Machine-learning estimates for possibly hypothetical materials (not simulated directly).

## Na6Zn6SbAs5 (C2/m)
ML-r2SCAN+rVV10 shifted to the HSE06 gap results
refractive index in the long-wavelength limit: 3.21

## Mg3InGa3 (C2/m)
ML-r2SCAN results
L* value: 87.7

## Bi3Ga4LaB4O18 (R32)
ML-r2SCAN results
vibrational free energy F_vib at T = 600 K: -24 meV/atom

## ordered Ba0.4Sr0.6CaSi (C2/m), at 300 K
ML-r2SCAN results
specific-heat-weighted anharmonic phonon linewidth in percent of frequency: 2.60

## Sn3AgY8 (Cmm2)
ML-r2SCAN+rVV10 results
R at λ = 633 nm: 47.6 %

## Sc2TiN2 (R-3m)
ML-r2SCAN results
Debye characteristic temperature from the first moment of the phonon spectrum: 666 K

## InSn2SbP (P21/m)
ML-r2SCAN+rVV10 results
ρ0 × λ: 28.6 ×10⁻¹⁶ Ω m²

## MnLuCsO3 (Cmcm)
ML-r2SCAN+U results
mh* (DOS): 9.4 m_e

## CuDyO3 (Pnma)
ML-HSE06 results
refr. index: 2.62

## Pd6Sc5Ca (Cmmm)
ML-r2SCAN results
interband imaginary permittivity ε″ at 2 eV: 5.69

## Y2Ga4Sr3 (P-6m2)
ML-r2SCAN results
plasmonic quality factor −ε1/ε2 at 633 nm: 0.13

## TiAl3/Si (110), with segregated P
ML-r2SCAN with HSE06 band edges results
remark: this method failed a lab check
ΦBp: 0.80 eV